Compound  Symmetry  System  Functional  Remark  Result
Cr4Cu3Ni6O20  Immm  -  ML-r²SCAN+U  -  plasma frequency ω_p 0.90 eV
Sr8Sn2Ge  C2/m  (10-1) surface plane  ML-BEEF-vdW, on RPBE's structures  -  E_ads(S) from BEEF-vdW -3.05 eV
TaPtCuRh  F-43m  -  ML-DFT-r2SCAN  -  elastic shear modulus 55 GPa
Ce8Pt2HfO20  P21212  -  ML-DFT-HSE06  -  predicted band gap 2.17 eV
V3Pt4  P-4m2  (110) surface plane  ML-DFT-r2SCAN  -  vacuum work function 4.72 eV
Sr3Hf2Si3PbO14  P-6c2  neutral Pb vacancy defect, Pb-rich growth conditions  ML-DFT-r2SCAN  -  formation energy 6.21 eV
Sc2Zr5O13  R3  interstitial O  ML-r²SCAN with HSE06 band edges  further charges may be stable  (+1/0) CTL above the VBM 0.98 eV
FeMoS4  Cmm2  interchange of one Mo atom and one Fe atom, charge: 0  ML-r²SCAN+rVV10  -  antisite pair formation energy (nearby sites) 1.64 eV
TlEuH2Cl8  P-1  -  ML-r²SCAN+U+rVV10  -  hole effective mass m_p* 4.5 m_e
LaRhAl  Pnma  -  ML-r²SCAN+rVV10  -  bulk elastic modulus 95 GPa
PbTiO3/LaAl0.75Sc0.25O3 interface on a (001) CaZrO3 substrate  -  -  an ML model of a dielectric-dependent hybrid + SOC  this method failed a lab check  conduction band offset (LaAl0.75Sc0.25O3 relative to PbTiO3) 2.53 eV
non-crystalline La0.56Ga0.26Sc0.18O1.5  -  -  ML-DFT-r2SCAN  a learned potential made the glass  formation energy per atom -3.20 eV/atom
crystalline Zr3CaN4/a-SiO2  -  -  ML-DFT-r2SCAN  a learned potential made the glass; this method failed a lab check  metal gate effective work function 3.04 eV
La4Y2Mg2InGa14  R-3m  -  ML-DFT-r2SCAN  -  plasma frequency ω_p 3.22 eV
Cs7K6RbNa2Cl16  R-3m  -  ML-r²SCAN+rVV10  -  electron band mass 0.44 m_e
Fe (110)/NiO (100) stack  -  -  ML-r²SCAN+rVV10 with HSE06 band edges  this method failed a lab check  Φ_Bn 2.40 eV
CrRu3Ga2  P-3m1  -  ML-DFT-r2SCAN  -  enthalpy of formation -0.28 eV/atom
CdTi(BO3)2  R-3  (21-31) surface plane  an ML model of the study of adsorption in HSE06+D4 (starting from r²SCAN's structures)  -  HSE06+D4 adsorption energy of hydrogen -0.19 eV
YIn3 contact on 6H-SiC (000-1)  -  -  ML-DFT-r2SCAN  -  energy per unit interface area 1.46 J/m2
In2Cu2PoTe8Au4  I-42m  -  ML-r²SCAN+rVV10  -  plasma frequency ω_p 1.74 eV
P3O5  P2/c  (310) surface plane  ML-DFT-r2SCAN  -  surface energy σ 0.09 J/m2
BrTaO4  P-1  -  ML-r²SCAN+U  -  bulk elastic modulus 51.2 GPa
Li2Hg3GeTe3Se2S  P1  (100) surface plane  ML-r²SCAN+rVV10  -  surface energy σ 0.32 J/m2
V4GePN2  P-6m2  (11-23) surface plane  ML-DFT-r2SCAN  -  surface energy σ 1.59 J/m2